## SmCsGeSe₄ [P-1, No. 2]
ML-r2SCAN+rVV10 results
hole effective mass: 1.03 m0

## Al₀.₁₈₇₅Ga₀.₈₁₂₅As₀.₃₇₅Sb₀.₆₂₅/AlSb heterojunction, strained to InAs (001)
ML-HSE06 + SOC results
remark: this method failed a lab check
barrier height for electrons going from the first layer to the second layer: 0.60 eV

## amorphous B76Al14La10 oxide
ML-r2SCAN+rVV10 results
remark: a learned potential made the glass
ρ: 2.72 g cm⁻³

## CuNiTeRu₃O₁₀ [P1, No. 1]
ML-r2SCAN+U+rVV10 results
G: 67 GPa

## K3Lu(AsO4)2 [P21], (100) surface, from the bulk band edges
ML-HSE06 results
ionization potential: 6.34 eV

## monolayer GaS on Ru(0001)
ML-r2SCAN+rVV10 results
ideal work of separation (unrelaxed): 1.23 J m-2

## In₃FeO₆ [C2/m, No. 12]
ML-r2SCAN+U and HSE06 results
clamped-ion dielectric permittivity ε(∞): 4.31

## a-Si₂₃.₉Ta₁₀.₂O₅₀.₇N₁₅.₁
ML-r²SCAN results
remark: a learned potential made the glass
formation energy E_f: -2.40 eV atom⁻¹

## Sc7O2N5 [Immm]
ML-r²SCAN results
bulk modulus B: 207 GPa

## MoBaF₅ [P31m, No. 157], barium vacancy migration, ion charge: 2, path: the easiest
ML-r2SCAN+U on a learned potential's paths results
migration energy ΔEm: 1.55 eV

## CdSc₄S₂(010) slab [Cmcm, No. 63]
ML-r²SCAN results
vacuum work function: 3.27 eV

## Zn₃Al₈Sc₉Y₃Se [Pm, No. 6]
ML-r²SCAN results
plasma energy ħω_p: 1.83 eV